These calculated values have been blurred a little, so none is exact

At the approximate HSE06 level, the Si_Zn substitutional defect directly beside Si at a site normally held by Zn in wurtzite ZnO (space group P63mc) (remark: Si_Zn–Si_Zn(+4) may not be converged) shows a neutral binding energy of -2.24 eV.

At the approximate r2SCAN level, the Au interstitial [+1] in SnO (tetragonal) shows an energy barrier for diffusion (excluding formation) (within the (0 0 1) plane) of 0.05 eV.

At the approximate HSE06 level, the C_O-V_O pair in β-Ga2O3 shows a depth of the +2/0 level below the CBM of 1.38 eV.

At the approximate HSE06 level, Ti on Hf's site next to interstitial Li in monoclinic HfO2 shows a ε(+1/0) referenced to the valence band edge of 3.86 eV.

According to approximate HSE06, F at an O site beside a C atom occupying an Al site in α-Al2O3 (remark: C_Al–F_O(-4) can rearrange into a lower defect; C_Al–F_O(-4) has rearranged away from the named sites; C_Al–F_O(-4) may not be converged; C_Al–F_O can rearrange into a lower defect; the host may rearrange around C_Al(-3)) has a charge-conserving binding energy for C_Al(-3) + F_O(-1) → C_Al–F_O(-4) of 5.76 eV.

According to approximate HSE06, Y on Ca's site next to interstitial H in CaF2 (space group Fm-3m) (remark: the host may rearrange around Y_Ca–H_i(-2); the host may rearrange around Y_Ca(-1)) has an energy released by the reaction Y_Ca(-1) + H_i(-1) → Y_Ca–H_i(-2) of -0.02 eV.

According to approximate HSE06, La substituting for Hf beside an Al atom occupying a Si site in hafnon, HfSiO4 (remark: Al_Si–La_Hf can rearrange into a lower defect) has a binding energy (positive if they attract) (Al_Si(0) + La_Hf(+1) → Al_Si–La_Hf(+1)) of -0.23 eV.

According to approximate HSE06, one C atom in place of a host O atom and Hf occupying one Si site on neighbouring sites in α-quartz SiO2 (remark: C_O–Hf_Si(+4) can rearrange into a lower defect; C_O–Hf_Si(+4) has rearranged away from the named sites; C_O–Hf_Si(+4) may not be converged; the host may rearrange around C_O–Hf_Si(+4)) has a binding energy of the complex formed via C_O(+2) + Hf_Si(0) + 2 h⁺ → C_O–Hf_Si(+4) of 2.54 eV.

At the approximate HSE06 level, interstitially diffusing H [+1] in BAs (space group F-43m) (zinc-blende) shows a migration energy (in all three dimensions) of 0.78 eV.

According to approximate HSE06, germanium replacing an aluminum atom next to a vacant nitrogen site in wurtzite AlN (space group P63mc) (remark: Ge_Al–v_N(+4) may not be converged; at or just beyond a band edge in HSE06) has a (+4/+3) level measured from the valence band maximum of 0.14 eV.

At the approximate HSE06 level, a complex of Be substituting for Ga and Si at an As site in zinc-blende GaAs shows a binding energy in the neutral charge state of 0.18 eV.

At the approximate HSE06 level, Ta in place of one Sn atom paired with interstitial H in rutile SnO2 (space group P42/mnm) shows a binding energy, neutral complex from neutral partners of -0.68 eV.

At the approximate HSE06 level, a complex of Al at a Si site and a Zn atom occupying a Si site in Si-I shows a complex binding energy for total charge -1 of 1.17 eV.

According to approximate HSE06, Al occupying one C site immediately neighbouring a single H interstitial in cubic diamond (C) has a E(-1/-2) − E_VBM of 4.82 eV.

According to approximate r2SCAN, Zn migration by the interstitial mechanism in SiGe (space group F-43m) (ordered zinc-blende, charge +2) has an energy barrier for diffusion (excluding formation) (in all three dimensions) of 0.14 eV.

At the approximate HSE06 level, an oxygen atom at an interstitial site in monoclinic ZrO2 shows a (0/-2) level measured from the valence band maximum of 2.59 eV.

According to approximate HSE06, the nearest-neighbour configuration of a single Mo vacancy and H at an interstitial site in 2H-MoS2 (space group P63/mmc) has a E(-1/-2) − E_VBM of 0.81 eV.

According to approximate HSE06, the Y_Ge substitutional defect in the first coordination shell of a single H interstitial in quartz-type GeO2 (remark: the host may rearrange around Y_Ge–H_i(+2)) has a ε(+2/+1) above the valence band maximum of 0.98 eV.

At the approximate HSE06 level, interstitial Zn diffusion in YF3 (space group Pnma) (orthorhombic, charge 0) shows a migration barrier (along [0 1 0]) of 0.13 eV.

At the approximate HSE06 level, a vacancy of Ge next to interstitial Li in Ge-I (remark: the atom fills the vacancy) shows a transition level below conduction band (-2/-3) of 0.36 eV.

According to approximate HSE06, substitutional Si on the Ga sublattice next to a missing Ga atom in zinc-blende GaP (remark: Si_Ga–v_Ga can rearrange into a lower defect; v_Ga can rearrange into a lower defect) has a complex binding energy, Si_Ga(+1) + v_Ga(0) → Si_Ga–v_Ga(+1) of 0.14 eV.

At the approximate r2SCAN level, interstitially diffusing Ru [+4] in Y3Al5O12 (space group Ia-3d) (garnet, unpaired electrons: 2) (remark: In r2SCAN a form with the displaced host atom further from the guest, or the host further rearranged, lies up to 0.2 eV below the lowest compact form) shows a migration energy (in all three dimensions) of 1.87 eV.

According to approximate HSE06, magnesium in place of one boron atom next to oxygen replacing a nitrogen atom in bulk hexagonal BN has a +1/0 ionization level above the VBM of 0.64 eV.

At the approximate HSE06 level, a nearest-neighbor pair of Mg on the Si site and Mg in place of one Si atom in β-Si3N4 (remark: the host may rearrange around Mg_Si–Mg_Si(0)) shows a binding energy (positive if they attract) (Mg_Si(0) + Mg_Si(0) → Mg_Si–Mg_Si(0)) of 1.9 eV.

According to approximate HSE06, the nearest-neighbour pair of a vacancy on the Si sublattice and substitutional Al on the Si site in 4H-SiC (remark: Al_Si–v_Si(+1) can rearrange into a lower defect; Al_Si–v_Si(0) can rearrange into a lower defect; Al_Si–v_Si can rearrange into a lower defect; at or just beyond a band edge in HSE06) has a thermodynamic charge transition level (+1/0) from the valence band of -0.08 eV.

According to approximate HSE06, the N_O substitutional defect as a nearest neighbour of one Al atom in place of a host Zn atom in InGaZnO4 (space group P2/m) (an ordered alloy) has a binding energy (attraction positive) for Al_Zn(+1) + N_O(-1) → Al_Zn–N_O(0) of 0.96 eV.

At the approximate r2SCAN level, vacancy-mediated C_O (V_O partner) [0] in In2O3 (space group Ia-3) (bixbyite) (remark: r2SCAN's barrier changed by -0.36 eV from the smaller supercell to the larger, so it may not be converged in the cell's size) shows an energy barrier for diffusion (excluding formation) (at least along [1 1 1]) of 1.94 eV.

According to approximate HSE06, O on Se's site next to P on Se's site in bulk 2H-WSe2 has a binding energy when E_F lies at the valence band's top of 0.03 eV.

According to approximate HSE06, As replacing a N atom next to a Be interstitial in wurtzite GaN has an energy released by the reaction As_N(0) + Be_i(+2) → As_N–Be_i(+2) of 0.23 eV.